ML-DFT (r2SCAN) gives the (100) surface of SrAl2O4 (space group I-42d) an ionization energy of 5.3 eV.
ML-r2SCAN+rVV10 gives the (001) surface plane of Bi₃SbS₆ (space group #12) an ionization energy of 6.1 eV.
ML-DFT (r2SCAN) gives the (112̄2) surface plane of CSbH (space group #187) an ionization energy of 4.6 eV.
ML-r2SCAN+rVV10 predicts that the (110) surface plane of CsSmGeS₄ (space group #19) (remark: 4f levels left out) has an ionization energy of 5.2 eV.
ML-DFT (r2SCAN) gives the (010) surface of CsGaSI2 (space group P-1) an ionization energy of 5.9 eV.
ML-DFT (r2SCAN) gives the (121) surface plane of Lu₂SiO₅ (space group #72) an ionization energy of 6.5 eV.
ML-DFT (r2SCAN) gives the (01-11) surface of SrIn2C2 (space group P-3m1) an ionization energy of 3.3 eV.
ML-r2SCAN+rVV10 predicts that the (101̄1) surface plane of Mg₂ScNbO₆ (space group #146) has an ionization energy of 6.1 eV.
ML-DFT (r2SCAN) gives the (100) surface plane of Sr₃Sm₆Ho₄Mg₂O₂₀ (space group #227) (remark: 4f levels left out) an ionization energy of 4.5 eV.
ML-DFT (r2SCAN) gives the (201) surface of ScIn7O12 (space group C2/c) an ionization energy of 6.4 eV.
ML-DFT (r2SCAN) gives the (10-12) surface of PbV2O7 (space group P-31c) an ionization energy of 8.3 eV.
ML-DFT (r2SCAN) predicts that the (101̄2) surface plane of NaSiBO₄ (space group #173) has an ionization energy of 5.8 eV.
ML-DFT (r2SCAN) gives the (0001) surface of H2BaO2 (space group P-3m1) an ionization energy of 4.9 eV.
ML-r2SCAN+U gives the (011) surface plane of VAsO₄F (space group #19) an ionization energy of 7.4 eV.
ML-DFT (r2SCAN) gives the (103) surface of Zr3O5(O2) (space group Immm) an ionization energy of 6.2 eV.
ML-DFT (r2SCAN) predicts that the (100) surface plane of Ca₂Tl₃PbBrCl₂O₆ (space group #111) has an ionization energy of 6.1 eV.
ML-DFT (r2SCAN) gives the (010) surface plane of YBi₃Nb₁₂O₃₆ (space group #8) an ionization energy of 7.0 eV.
ML-DFT (r2SCAN) predicts that the (110) surface plane of Cd₄TeO₇ (space group #216) has an ionization energy of 6.0 eV.
ML-r2SCAN+rVV10 predicts that the (11̄0) surface plane of C₂₀H₁₄S₂ (space group #2) has an ionization energy of 4.9 eV.
ML-DFT (r2SCAN) predicts that the (101) surface plane of YScGe₂O₇ (space group #5) has an ionization energy of 6.8 eV.
ML-r2SCAN+rVV10 predicts that the (100) surface plane of PuSc₂Te₂S₃ (space group #2) has an ionization energy of 5.7 eV.
ML-DFT (r2SCAN) predicts that the (22-1) surface of SnGe(PO4)2 (space group C2/m) has an ionization energy of 7.4 eV.
ML-DFT (r2SCAN) gives the (0001) surface plane of Cu₅Bi₃Cl₄O₆ (space group #164) an ionization energy of 5.6 eV.
ML-DFT (r2SCAN) predicts that the (110) surface plane of SrGa₂SnN₄ (space group #121) has an ionization energy of 4.2 eV.
ML-DFT (r2SCAN) gives the (110) surface plane of Li₃GeS₂ (space group #10) an ionization energy of 4.0 eV.
ML-r2SCAN+rVV10 gives the (120) surface plane of KHI₂ (space group #31) an ionization energy of 6.2 eV.
ML-DFT (r2SCAN) gives the (100) surface plane of RhAsO₄ (space group #141) an ionization energy of 6.8 eV.
ML-r2SCAN+rVV10 predicts that the (11̄0) surface plane of Li₄Y₄Po₃S₆ (space group #2) has an ionization energy of 4.8 eV.
ML-DFT (r2SCAN) predicts that the (100) surface of Na2TiS3 (space group C2/m) has an ionization energy of 4.8 eV.
ML-DFT (r2SCAN) gives the (210) surface plane of Zn₆PtO₈ (space group #212) an ionization energy of 5.4 eV.
ML-r2SCAN+rVV10 gives the (010) surface of HgZn2O3 (space group Cc) an ionization energy of 5.9 eV.
ML-r2SCAN+rVV10 predicts that the (331) surface plane of K₇Ga₈AsSe₁₈ (space group #12) has an ionization energy of 4.8 eV.